{"formula": "monoclinic VNa₂F₄", "sg": "P2₁/c, #14", "case": "T = 300 K", "xc": "ML-r2SCAN meta-GGA", "median group velocity of heat-carrying phonons [km/s]": 2.57}
{"formula": "orthorhombic MnTiNaB₃O₁₀", "sg": "Cmcm, #63", "case": "T = 300 K", "xc": "ML-r2SCAN meta-GGA", "median group velocity of heat-carrying phonons [km/s]": 3.65}
{"formula": "rhombohedral AlAuF₆", "sg": "R3̄, #148", "case": "T = 300 K", "xc": "ML-r²SCAN+U", "median group velocity of heat-carrying phonons [km/s]": 2.75}
{"formula": "orthorhombic CoUO₅", "sg": "Pbcm, #57", "case": "T = 300 K", "xc": "ML-r²SCAN+U", "median group velocity of heat-carrying phonons [km/s]": 2.80}
{"formula": "triclinic Pb₂UO₁₀As₂", "sg": "P1̄, #2", "case": "T = 300 K", "xc": "ML-r2SCAN meta-GGA", "median group velocity of heat-carrying phonons [km/s]": 1.58}
{"formula": "rhombohedral ordered KTa₀.₅Nb₀.₅O₃", "sg": "R3, #146", "case": "T = 300 K", "xc": "ML-r2SCAN meta-GGA", "median group velocity of heat-carrying phonons [km/s]": 2.72}
{"formula": "trigonal CrBiSbO₆", "sg": "P312, #149", "case": "T = 300 K", "xc": "ML-r²SCAN+U", "median group velocity of heat-carrying phonons [km/s]": 2.58}
{"formula": "monoclinic CaSi₂O₅", "sg": "C2/c, #15", "case": "T = 300 K", "xc": "ML-r2SCAN meta-GGA", "median group velocity of heat-carrying phonons [km/s]": 4.70}
{"formula": "BaZn2N2", "sg": "I4/mmm", "case": "at 300 K", "xc": "ML-r2SCAN meta-GGA", "median group velocity of heat-carrying phonons [km/s]": 2.52}
{"formula": "spinel-type lithium molybdate", "case": "T = 300 K", "xc": "ML-r2SCAN meta-GGA", "median group velocity of heat-carrying phonons [km/s]": 3.10}
{"formula": "tetragonal BiCu₂TlSe₄", "sg": "I4̄2m, #121", "case": "T = 300 K", "xc": "ML-r2SCAN meta-GGA", "median group velocity of heat-carrying phonons [km/s]": 1.219}
{"formula": "cubic copper(II) gallate", "sg": "Fd3̄m, #227", "case": "T = 300 K", "xc": "ML-r2SCAN meta-GGA", "median group velocity of heat-carrying phonons [km/s]": 3.40}
{"formula": "monoclinic IrRb₃F₆", "sg": "C2/m, #12", "case": "T = 300 K", "xc": "ML-r²SCAN+rVV10", "median group velocity of heat-carrying phonons [km/s]": 1.65}
{"formula": "Mg5Mo2S11", "sg": "P21/c", "case": "at 300 K", "xc": "ML-r2SCAN meta-GGA", "median group velocity of heat-carrying phonons [km/s]": 2.51}
{"formula": "trigonal HfInSbO₆", "sg": "P3̄1c, #163", "case": "T = 300 K", "xc": "ML-r2SCAN meta-GGA", "median group velocity of heat-carrying phonons [km/s]": 2.89}
{"formula": "monoclinic MnAsSe₃", "sg": "C2/m, #12", "case": "T = 300 K", "xc": "ML-r²SCAN+rVV10", "median group velocity of heat-carrying phonons [km/s]": 1.94}